Surrogate-model predictions

[ML-r²SCAN+rVV10] Fm-3m Au(100) on F-43m AlP(110) (remark: this method failed a lab check: work of separation): work of separation = 1.59 J/m²
[ML-r²SCAN+rVV10] Pnnm Pd2B(010) on Fd-3m Si(100) (remark: this method failed a lab check: work of separation): work of separation = 2.66 J/m²
[ML-r²SCAN+rVV10] I4/mmm ZrH2(101) on Im-3m K(100): work of separation = 0.46 J/m²
[ML-r²SCAN+rVV10] Ti(10-10) grown on RuGe(100) (remark: this method failed a lab check: work of separation): work of separation = 5 J/m²
[ML-r²SCAN+rVV10] Pnma YCuS2(100) on P4/nmm LaSF(001): work of separation = 0.89 J/m²
[ML-r²SCAN+rVV10] TiAl3(001) grown on KBiS2(11-20) (remark: this method failed a lab check: work of separation): work of separation = 1.57 J/m²
[ML-r²SCAN+rVV10] I4/mmm Cs2HgO2(001) on C2/m BiSe2(10-1): work of separation = 0.47 J/m²
[ML-r²SCAN+rVV10] TiS3(001) grown on AgSbF6(110): work of separation = 0.22 J/m²
[ML-r²SCAN+rVV10] Bi2Sn2O7(110) grown on Ca2Nb2O7(110): work of separation = 2.54 J/m²
[ML-r²SCAN+rVV10] Zr(0001) grown on NbC(100): work of separation = 3.5 J/m²
[ML-r²SCAN+rVV10] Cu3Al(100) grown on YGe(001): work of separation = 2.08 J/m²
[ML-r²SCAN+rVV10] hexagonal C(0001) grown on SrMg2N2(0001) (remark: this method failed a lab check: work of separation): work of separation = 0.55 J/m²
[ML-r²SCAN+rVV10] P42/mnm TaO2(100) on Fm-3m Pb(110): work of separation = 0.41 J/m²
[ML-r²SCAN+rVV10] YOF(01-12) grown on Ba2ZnAs2(110): work of separation = 0.44 J/m²
[ML-r²SCAN+rVV10] Ag(111) grown on Yb(110): work of separation = 1.86 J/m²
[ML-r²SCAN+rVV10] RuSe2(100) grown on AlInAs2(100) [zincblende (110)]: work of separation = 1.15 J/m²
[ML-r²SCAN+rVV10] TaSi2(10-10) grown on NiSi2(110): work of separation = 2.71 J/m²
[ML-r²SCAN+rVV10] ZnSe(110) grown on cubic SrZrO3(110): work of separation = 1.2 J/m²
[ML-r²SCAN+rVV10] TiGe2(111) grown on MgAg(110): work of separation = 1.62 J/m²
[ML-r²SCAN+rVV10] BaO(100) grown on PdS2(001): work of separation = 0.54 J/m²
[ML-r²SCAN+rVV10] WC(11-20) grown on SrF2(111) (remark: this method failed a lab check: work of separation): work of separation = 0.69 J/m²
[ML-r²SCAN+rVV10] Fm-3m Rh(100) on I4/mcm W2B(001): work of separation = 6.77 J/m²
[ML-r²SCAN+rVV10] TiC(100) grown on TaS2(0001): work of separation = 0.76 J/m²
[ML-r²SCAN+rVV10] PdAs2(111) grown on Mg4Nb2O9(0001) (remark: this method failed a lab check: work of separation): work of separation = 0.91 J/m²
[ML-r²SCAN+rVV10] Nb2AlC(10-10) grown on YbPd(110): work of separation = 1.91 J/m²
[ML-r²SCAN+rVV10] Fddd TiSi2(111) on P6/mmm YB2(11-20): work of separation = 2.95 J/m²
[ML-r²SCAN+rVV10] ferroelectric orthorhombic HfO2(110) grown on BaZrO3(110): work of separation = 2.05 J/m²
[ML-r²SCAN+rVV10] Ba2PCl(10-14) grown on MgTa2O6(100): work of separation = 1.18 J/m²
[ML-r²SCAN+rVV10] HoNiSb(110) grown on Gd3NbO7(100): work of separation = 1.62 J/m²
[ML-r²SCAN+rVV10] NiSb(10-11) grown on YPt3(110): work of separation = 3.15 J/m²
[ML-r²SCAN+rVV10] hexagonal Co(0001) grown on KErTe2(11-20) (remark: this method failed a lab check: work of separation): work of separation = 1.37 J/m²
[ML-r²SCAN+rVV10] YGa2(11-20) grown on Sb2Te(0001): work of separation = 1.11 J/m²